Machine-learning estimates, not calculations

We ran estimated r2SCAN+rVV10 on Fm-3m LaSb(100) on P-3m1 HfS2(0001) (remark: this method failed a lab check: work of separation) and found that its work of separation is 0.5 J/m².
When the hexagonal YSi2 (10-10)/MoB2 (01-12) interface is calculated with estimated r2SCAN+rVV10, the work of separation is 2.9 J/m².
We ran estimated r2SCAN+rVV10 on P63/mmc Cd(10-10) on I4/mmm TiAl3(112) and found that its work of separation is 1.8 J/m².
We ran estimated r2SCAN+rVV10 on the LiAlSi (110)/CuAlTe2 (110) interface and found that its work of separation is 1.4 J/m².